Within ML-r2SCAN+rVV10, melt-quenched amorphous Y₀.₇₅La₀.₁₉Al₀.₀₆O₀.₆N₀.₆ (remark: a learned potential made the glass) is found to have an energy of formation from the elements of -2.60 eV atom⁻¹.
sulvanite-type copper tantalum telluride (temperature: 300 K) was studied in ML-r2SCAN+rVV10, where its monoisotopic lattice thermal conductivity equals 5.3 W/m·K.
Within ML-r2SCAN with HSE06 band edges, antisite Sr on the Ta sublattice in Sr₂TaN₃ (No. 12) (remark: further charges may be stable) is found to have a charge-state transition level (-/0) referenced to the VBM of 0.41 eV.
A neutral vacancy on the O sublattice in HfTa₉O₂₅ (No. 2) (at the O-rich extreme) was studied in ML-DFT (r2SCAN), where its formation energy E_f equals 0.13 eV.